Rough figures, taken from calculations and perturbed at random

| Formula | Symmetry | Case | Theory | Remark | Result |
|---|---|---|---|---|---|
| α-quartz SiO2 | - | F interstitial immediately neighbouring P occupying one Si site | approximate HSE06 | P_Si–F_i(0) is lower with its parts further apart; F_i can rearrange into a lower defect | binding energy evaluated at mid-gap 1.08 eV |
| HfZrO4 | Pc | complex of lanthanum at a zirconium site and lanthanum in place of one zirconium atom, an ordered alloy | approximate HSE06 | La_Zr–La_Zr(+1) has rearranged away from the named sites; the host may rearrange around La_Zr–La_Zr(+1); a lower state of La_Zr–La_Zr(+1) may be missing; the host may rearrange around La_Zr(+2) | complex binding energy with E_F at the host's own trapped hole's level 0.61 eV |
| bixbyite Y2O3 | - | F on O's site next to a vacancy of Y | approximate HSE06 | the host may rearrange around F_O–v_Y(+2); the host may rearrange around v_Y(+1) | binding energy of the complex formed via F_O(+1) + v_Y(+1) → F_O–v_Y(+2) 1.21 eV |
| β-Ga2O3 | - | Hf_Ga-Zn_Ga complex | approximate HSE06 | - | binding energy (Fermi level at the host's own trapped hole's level) -0.41 eV |
| wurtzite GaN | - | In_Ga substitutional defect adjacent to one In atom in place of a host Ga atom | approximate HSE06 | - | binding energy of the 0 complex -0.23 eV |
| zinc-blende CdTe | - | nearest-neighbour configuration of the Cd vacancy and Ag substituting for Cd | approximate HSE06 | Ag_Cd–v_Cd can rearrange into a lower defect | binding energy (positive if they attract) (Fermi level at the valence band's top) 0.71 eV |
| polar orthorhombic HfO2 | - | F_O–V_O complex in the +1 charge state | approximate r2SCAN | At the highest saddle the closed shell isn't the lowest electronic state; If the spin changes on the way, to 2 unpaired electrons, the barrier in r2SCAN could be as low as 2.42 eV; If the spin changes on the way, to 2 unpaired electrons, the barrier in HSE06 could be as low as 2.57 eV; In r2SCAN, in the smaller cell, this record's own spin lies at only 1.73 eV at the highest saddle of the path with 2 unpaired electrons | migration enthalpy (along [0 0 1]) 3.09 eV |
| hafnon, HfSiO4 | - | one H atom in an interstitial position as a nearest neighbour of a single Hf vacancy | approximate HSE06 | - | transition level for -1/-3 relative to the VBM 2.05 eV |